Machine-learning estimates, not calculations

With surrogate HSE06, we obtain for Ca on Hf's site next to I on O's site in monoclinic HfO2 (P21/c) a binding energy for (Ca(Hf)–I(O))[-] formed from Ca(Hf)[2-] + I(O)[+] (energy cost of separating the pair) of 1.16 eV.
Calculations on migration of the cobalt interstitial in SiC (#216) (3C, +1 charge state) with surrogate HSE06 yield a migration barrier of 2.82 eV.